{"compound": "NaAg3Se4O14", "space_group": "C2/c", "system": "(110) surface, from the bulk band edges", "method": "ML-HSE06 hybrid DFT", "ionization energy [eV]": 7.71}